# A fitted model's guesses for real and hypothetical materials (not calculations)

ML-r²SCAN+rVV10 with HSE06 band edges gives VTc(110) on top of MgO(100) (remark: this method failed a lab check) an E_c − E_F at the interface of 2.90 eV.